Surrogate-model predictions

* germanium, S on Ge's site next to Te on Ge's site: ML-HSE06 binding energy (positive if they attract) (between neutral defects) 1.67 eV
* rhombohedral LaAlO3, Y_La-Cr_i complex: estimated HSE06 binding energy (positive if they attract) (Y_La(0) + Cr_i(+2) → Y_La–Cr_i(+2)) 0.29 eV
* α-GaN, N at an interstitial site paired with an interstitial Ga atom at nearest-neighbour distance: ML-HSE06 binding energy (positive if they attract) (between neutral defects) 3.03 eV
* monoclinic HfO2 (space group P21/c), first-neighbour pair formed by the Hf monovacancy and In on the Hf sublattice: surrogate HSE06 stabilization energy of the pair in In_Hf(-1) + v_Hf(0) → In_Hf–v_Hf(-1) 0.23 eV
* 2H-AlN, substitutional Mg on the Al sublattice next to a Re atom occupying an Al site: estimated HSE06 binding energy with pair and constituents neutral 3.29 eV
* zinc-blende GaSb, C on Ga's site next to Mg on Ga's site: estimated HSE06 charge-conserving binding energy for C_Ga(+1) + Mg_Ga(-1) → C_Ga–Mg_Ga(0) 0.44 eV
* alpha-quartz SiO2 (space group P3221), nearest-neighbor pair of a Fe atom at an interstitial site and Ge on the Si site: ML-predicted HSE06 energy gain upon Ge_Si(-1) + Fe_i(0) → Ge_Si–Fe_i(-1) 0.69 eV
* orthorhombic Si2N2O, nearest-neighbour configuration of the Ag-on-Si substitution and Ta occupying one Si site: ML-predicted HSE06 energy gain upon Ag_Si(0) + Ta_Si(+1) → Ag_Si–Ta_Si(+1) 0.72 eV
* β-Ga2O3, Mo occupying one Ga site adjacent to the O monovacancy: surrogate HSE06 binding energy of the pair in charge state +5 -1.85 eV
* 4H-SiC (space group P63mc), Sb-on-Si substitution directly beside C substituting for Si: ML-predicted HSE06 energy gain upon C_Si(0) + Sb_Si(+1) + 2 e⁻ → C_Si–Sb_Si(-1) 0.21 eV
* zinc-blende GaAs, As_Ga-P_As complex: ML-predicted HSE06 pair binding energy (As_Ga(0) + P_As(0) → As_Ga–P_As(0)) 0.44 eV
* zincite (ZnO), Al on the Zn sublattice next to Hf substituting for Zn: estimated HSE06 binding energy, neutral complex from neutral partners -0.87 eV
* crystalline InGaZnO4, with Ga and Zn ordered in rows, Fe_Ga-Y_Zn complex: ML-estimated HSE06 binding energy (positive if they attract) (between neutral defects) 0.76 eV
* MgO, complex of a vacancy on the oxygen sublattice and vanadium in an interstitial position: surrogate HSE06 binding energy (positive if they attract) (v_O(0) + vanadium_i(0) + e⁻ → v_O–vanadium_i(-1)) 1.34 eV
* α-Al2O3, nearest-neighbor pair of Ta at an Al site and Be substituting for Al: ML-estimated HSE06 binding energy associated with Be_Al(-1) + Ta_Al(0) → Be_Al–Ta_Al(-1) 0.33 eV
* SiGe, ordered as zinc blende (the real alloy is random), substitutional Sb on the Si site next to one Bi atom in place of a host Si atom: ML-predicted HSE06 complex binding energy, Bi_Si(+1) + Sb_Si(+1) → Bi_Si–Sb_Si(+2) -0.33 eV
* tetragonal SnO, Ga_Sn-Cr_i pair: ML-predicted HSE06 complex binding energy for total charge +1 1.01 eV
* zinc-blende ZnSe, Cd at a Zn site paired with substitutional W on the Zn sublattice: estimated HSE06 binding energy (positive if they attract) (Fermi level at the conduction band's bottom) 0.06 eV
* HfSiO4 (space group I41/amd), P_Hf-Ta_Si pair: surrogate HSE06 binding energy (positive if they attract) (P_Hf(+1) + Ta_Si(+1) → P_Hf–Ta_Si(+2)) 0.39 eV
* C-type Sc2O3, copper atom at an interstitial site next to an iron interstitial: ML-predicted HSE06 binding energy (positive if they attract) (Cu_i(-1) + Fe_i(0) → Cu_i–Fe_i(-1)) 0.67 eV
* rutile SnO2 (space group P42/mnm), substitutional Sb on the Sn sublattice next to Si substituting for Sn: estimated HSE06 pair binding energy at total charge +2 -0.21 eV
* ceria (CeO2) (space group Fm-3m), nearest-neighbor pair of tungsten at a cerium site and carbon substituting for cerium: surrogate HSE06 binding energy associated with C_Ce(+2) + W_Ce(+2) → C_Ce–W_Ce(+4) 0.61 eV
* zinc-blende InP (space group F-43m), Cu_In substitutional defect paired with Be at a site normally held by In at nearest-neighbour distance: ML-estimated HSE06 binding energy (positive if they attract) (Be_In(-1) + Cu_In(-2) → Be_In–Cu_In(-3)) -0.57 eV
* 2H-MoS2 (space group P63/mmc), Ge_Mo-Re_Mo complex: estimated HSE06 binding energy for Ge_Mo(-2) + Re_Mo(+1) → Ge_Mo–Re_Mo(-1) 0.81 eV